Within ML-r2SCAN meta-GGA, amorphous MgGaOxNy (Mg:Ga = 56:44, O:N = 74:26) (remark: a learned potential made the glass) is found to have a predicted band gap including tail states of 2.42 eV.
Within ML-HSE06 hybrid DFT, amorphous Si₀.₆Ta₀.₂₁Sc₀.₁₉O₂.₀₁ (remark: a learned potential made the glass) is found to have a predicted band gap including tail states of 5.25 eV.
amorphous Ge18Te82 was studied in ML-r2SCAN+D3 (remark: a learned potential made the glass), where its predicted bandgap energy with band tails omitted equals 0.92 eV.
amorphous SiSrAlOxNy (Si:Sr:Al = 73:21:6, O:N = 65:35) was studied in ML-HSE06 hybrid DFT (remark: a learned potential made the glass), where its predicted band gap including tail states equals 4.33 eV.